Surrogate-model predictions

InI(001) grown on PbSe(100) by ML-r2SCAN+rVV10 → work of separation 0.34 J/m²
CoAl(110) grown on LiO(11-20) by ML-r2SCAN+rVV10 (remark: this method failed a lab check: work of separation) → work of separation 3.5 J/m²
PtSb(10-10) grown on AgAlSe2(101) by ML-r2SCAN+rVV10 (remark: this method failed a lab check: work of separation) → work of separation 0.62 J/m²
Pb(100) grown on InNbO4(010) by ML-r2SCAN+rVV10 (remark: this method failed a lab check: work of separation) → work of separation 0.62 J/m²
TaS2(0001) grown on AgAlS2(101) by ML-r2SCAN+rVV10 (remark: this method failed a lab check: work of separation) → work of separation 0.37 J/m²
cubic ZnS(110) grown on AlNbO4(20-1) by ML-r2SCAN+rVV10 → work of separation 0.39 J/m²
Ir(111) grown on LiTl(110) by ML-r2SCAN+rVV10 → work of separation 3.14 J/m²
tetragonal BaTiO3(110) grown on SrY2O4(001) by ML-r2SCAN+rVV10 → work of separation 1.78 J/m²